Neural-network predictions for possibly hypothetical materials (not simulated directly)

ML-r2SCAN+rVV10 with HSE06 band edges gives V(S) in monoclinic CdSiS3 (space group Pc, monoclinic) (remark: further charges may be stable) a (+/0) charge transition level above the VBM of 1.1 eV.
ML-HSE06 predicts that N(O) in monoclinic ZnCaSi2O6 (space group C2/c, monoclinic) (remark: further charges may be stable) has a (+/0) charge transition level above the VBM of 0.6 eV.
ML-r2SCAN with HSE06 band edges predicts that N(O) in monoclinic scandium orthoniobate (space group P2/c, monoclinic) (remark: further charges may be stable) has a (+/0) charge transition level above the VBM of 1.9 eV.
ML-HSE06 gives Si(Al) in tetragonal Al2AsP (space group P-4m2, tetragonal) (remark: further charges may be stable) a (+/0) charge transition level above the VBM of 1.9 eV.
ML-DD-RSH-CAM gives Si(Se) in orthorhombic SiH2Se (space group Pnna, orthorhombic) (remark: further charges may be stable) a (+/0) charge transition level above the VBM of 1.8 eV.
ML-DD-RSH-CAM predicts that v(N) in orthorhombic VBa2N3 (space group Cmce, orthorhombic) (remark: further charges may be stable) has a (+/0) charge transition level above the VBM of 2.4 eV.
ML-DD-RSH-CAM gives Se(F) in orthorhombic perovskite potassium calcium trifluoride (remark: further charges may be stable) a (+/0) charge transition level above the VBM of 6.0 eV.
ML-r2SCAN with HSE06 band edges predicts that Al on Mg's site in KMgF3 (space group Pm-3m) (remark: further charges may be stable) has a (+/0) charge transition level above the VBM of 8.4 eV.